Estimated by a model fitted to DFT

{"compound": "sphalerite (ZnS)", "system": "Cl_S-Fe_i associate", "method": "ML-HSE06", "pairing energy (Cl_S[1+] + Fe_i[2+] ⇌ (Cl_S-Fe_i)[3+], positive means attraction) [eV]": -1}
{"compound": "rhombohedral perovskite LaAlO3", "system": "v_Al-Na_i associate", "method": "estimated HSE06", "pairing energy (v_Al[3-] + Na_i[1+] ⇌ (v_Al-Na_i)[2-], positive means attraction) [eV]": 1.84}
{"compound": "diamond cubic Si", "space_group": "Fd-3m", "system": "interstitial Be next to interstitial Cu", "method": "ML-estimated HSE06", "pairing energy (Be_i[0] + Cu_i[0] ⇌ (Be_i-Cu_i)[0], positive means attraction) [eV]": 0.65}
{"compound": "cubic In2O3", "system": "Ag_In-Sn_In associate", "method": "surrogate HSE06", "pairing energy (Fermi level at the conduction band minimum, positive means attraction) [eV]": 0.82}
{"compound": "AlAs", "space_group": "F-43m", "system": "La migration by the interstitial mechanism, zinc-blende, charge +3", "method": "ML-HSE06", "migration barrier [eV]": 1.83}
{"compound": "ferroelectric orthorhombic HfO2", "system": "Sc_Hf-Se_O associate", "method": "surrogate HSE06", "pairing energy (Sc_Hf[1-] + Se_O[2+] ⇌ (Sc_Hf-Se_O)[1+], positive means attraction) [eV]": 0.87}
{"compound": "bixbyite Sc2O3", "system": "sulfur diffusing interstitially, charge state 0", "method": "ML-predicted r2SCAN", "migration barrier [eV]": 1.39}
{"compound": "2H-WS2", "system": "C_S-Ca_W associate", "method": "ML-estimated HSE06", "pairing energy (neutral defects, positive means attraction) [eV]": 1.23}
{"compound": "tetragonal rutile SnO2", "system": "Br_O-Sr_Sn associate", "method": "estimated HSE06", "remark": "shallow levels aren't counted", "ε(1+/3+) − Ev [eV]": 0.56}
{"compound": "MoS2", "space_group": "P63/mmc", "system": "O migration by the interstitial mechanism, bulk 2H, charge 0", "method": "ML-predicted r2SCAN", "migration barrier [eV]": 1.42}
{"compound": "zinc-blende GaP", "space_group": "F-43m", "system": "Fe on Ga's site next to Fe on Ga's site", "method": "ML-HSE06", "pairing energy (Fe_Ga[0] + Fe_Ga[0] ⇌ (Fe_Ga-Fe_Ga)[0], positive means attraction) [eV]": 0.28}
{"compound": "zinc blende SiC", "system": "Cl_Si-Te_C associate", "method": "ML-HSE06", "pairing energy (neutral defects, positive means attraction) [eV]": 2.52}
{"compound": "ZrO2", "space_group": "P42/nmc", "system": "Ca migration by the vacancy mechanism, tetragonal, on Zr's site, paired with a vacancy of Zr, charge -6", "method": "ML-estimated r2SCAN", "migration barrier [eV]": 2.88}
{"compound": "Cu2O", "space_group": "Pn-3m, #224", "system": "K_Cu-Y_Cu associate", "method": "ML-HSE06", "pairing energy (K_Cu[0] + Y_Cu[1+] ⇌ (K_Cu-Y_Cu)[1+], positive means attraction) [eV]": 0.14}
{"compound": "alpha-quartz SiO2", "space_group": "P3221, #154", "system": "B_Si-Cu_i associate", "method": "ML-predicted HSE06", "pairing energy (Fermi level at the valence band maximum, positive means attraction) [eV]": 0.88}
{"compound": "rutile GeO2", "system": "v_Ge-mediated W_Ge diffusion, charge state -2", "method": "ML-predicted r2SCAN", "migration barrier [eV]": 3.5}
{"compound": "beta-Si3N4", "system": "In_Si-La_Si associate", "method": "surrogate HSE06", "pairing energy (In_Si[1-] + La_Si[1+] ⇌ (In_Si-La_Si)[0], positive means attraction) [eV]": 0.74}
{"compound": "CaF2", "space_group": "Fm-3m", "system": "Br on F's site next to Sn on Ca's site", "method": "estimated HSE06", "pairing energy (Fermi level at the conduction band minimum, positive means attraction) [eV]": 0.92}
{"compound": "alpha-Al2O3", "space_group": "R-3c", "system": "C on Al's site next to interstitial Al", "method": "ML-predicted HSE06", "pairing energy (C_Al[1-] + Al_i[3+] ⇌ (C_Al-Al_i)[2+], positive means attraction) [eV]": 4.82}
{"compound": "ZnTe", "system": "bismuth diffusing interstitially, charge state +2", "method": "ML-predicted r2SCAN", "migration barrier [eV]": 1.26}
{"compound": "GaN", "system": "B_Ga-B_Ga associate", "method": "estimated HSE06", "remark": "shallow levels aren't counted", "ε(0/1+) − Ev [eV]": 0.6}
{"compound": "wurtzite BeO", "space_group": "P63mc, #186", "system": "As_O-C_Be associate", "method": "ML-predicted HSE06", "pairing energy (Fermi level at the conduction band minimum, positive means attraction) [eV]": 0.72}
{"compound": "bixbyite Y2O3", "system": "Ba_Y-Te_O associate", "method": "ML-predicted HSE06", "pairing energy (Ba_Y[1-] + Te_O[1-] ⇌ (Ba_Y-Te_O)[2-], positive means attraction) [eV]": 0.29}
{"compound": "ZnO", "system": "Ca_Zn-Sn_Zn associate", "method": "surrogate HSE06", "remark": "shallow levels aren't counted", "ε(1+/2+) − Ev [eV]": 2.37}